Estimated by a model fitted to DFT

Within ML-HSE06, Si on Ge's site next to Ti on Ge's site in quartz-type GeO2 (remark: shallow levels aren't counted) is found to have a transition level above valence band (+1/0) of 0.42 eV.

Within estimated HSE06, the S_As substitutional defect with a single S atom replacing As as its nearest neighbour in zinc-blende AlAs (space group F-43m) is found to have a binding energy of the +2 complex of -0.33 eV.

As on In's site next to W on In's site in cubic InP (space group F-43m) was studied in surrogate HSE06 (remark: shallow levels aren't counted), where its +2/+1 level relative to the VBM equals 0.73 eV.

Within estimated r2SCAN, mobile interstitial Cl carrying total charge +3 in SiC (3C) is found to have a rate-limiting migration barrier of 2.63 eV.

The first-neighbour pair formed by the Y_Hf substitutional defect and interstitial F in Hf0.5Zr0.5O2 in hafnia's polar orthorhombic form, with Hf and Zr in alternate (001) planes was studied in surrogate HSE06 (remark: shallow levels aren't counted), where its transition level above valence band (+1/0) equals 0.69 eV.

I substituting for O next to Mn in place of one In atom in InGaZnO4 (space group P2/m) (an ordered alloy) was studied in estimated HSE06, where its binding energy (positive if they attract) (I_O(+2) + Mn_In(+1) → I_O–Mn_In(+3)) equals 0.18 eV.

Within estimated HSE06, Zn on Al's site next to interstitial N in wurtzite AlN is found to have a pair binding energy (Zn_Al(-1) + N_i(+1) → Zn_Al–N_i(0)) of 1.08 eV.

A complex of B replacing a C atom and a H interstitial in diamond (C) was studied in ML-HSE06, where its binding energy (positive if they attract) (Fermi level at the conduction band's bottom) equals -1.33 eV.

Within ML-predicted HSE06, one Be atom in an interstitial position adjacent to the O vacancy in corundum (Al2O3) is found to have a binding energy (positive if they attract) (v_O(+2) + Be_i(+2) → v_O–Be_i(+4)) of -1.11 eV.

Within ML-r2SCAN, diffusing Br interstitials, q = +3 in α-quartz SiO2 is found to have a diffusion barrier of 0.82 eV.

Substitutional Mn on the Ga site immediately neighbouring Re occupying one Ga site in zinc-blende GaP was studied in ML-estimated HSE06 (remark: shallow levels aren't counted), where its thermodynamic charge transition level (-1/-2) from the valence band equals 2.05 eV.

Within ML-estimated HSE06, the F interstitial in the first coordination shell of Ge substituting for Zn in wurtzite ZnO is found to have a complex binding energy, Ge_Zn(+2) + F_i(-1) → Ge_Zn–F_i(+1) of 1.1 eV.

Within ML-predicted HSE06, a F_Ca substitution paired with a rhenium atom occupying a calcium site in CaF2 (space group Fm-3m) is found to have a pair binding energy at total charge -1 of 2.12 eV.

A nearest-neighbor pair of interstitial N and a F_i interstitial in zinc-blende BAs was studied in ML-predicted HSE06, where its charge-neutral pair binding energy equals 1.93 eV.

Within estimated HSE06, La substituting for Hf paired with B substituting for Hf at nearest-neighbour distance in HfO2 (space group Pca21) is found to have a complex binding energy, B_Hf(-1) + La_Hf(-1) → B_Hf–La_Hf(-2) of 0.6 eV.

Within ML-predicted HSE06, the nearest-neighbour configuration of one F atom in an interstitial position and substitutional Be on the B site in hexagonal BN is found to have a binding energy (positive if they attract) (Be_B(-1) + F_i(-1) → Be_B–F_i(-2)) of -0.56 eV.